# Approximate values from a learned model for known or invented materials

We ran ML-r2SCAN+rVV10 on the (001) face of Tl2TeBr4 (I4/mmm, tetragonal) and found that its surface energy γ is 0.18 J/m^2.